Machine-learning estimates for known or invented materials (not simulated directly).

[ML-r²SCAN] Y₁₅Sc₁₀Cu₂Ni₃ [Pm]: interband imaginary permittivity ε″ at 2 eV = 17